ML-r2SCAN meta-GGA predicts that La$_{12}$Mn$_3$ReIr$_3$Pt [P-42m] has a ρ of 8.1 g/cm³.

ML-r2SCAN+rVV10 shifted to the HSE06 gap gives GeC8O2N2H10I2 [P-1] a refractive index at a wavelength of 589 nm of 2.0.

ML-r2SCAN meta-GGA gives CoP$_2$RhS$_6$ [I4/m] a band gap E$_g$ neglecting spin-orbit coupling (r2SCAN) of 1.0 eV.

ML-r2SCAN meta-GGA gives LaPtOsO$_6$ [P312] a valence-band hole effective mass within the ab plane of 5 mₑ.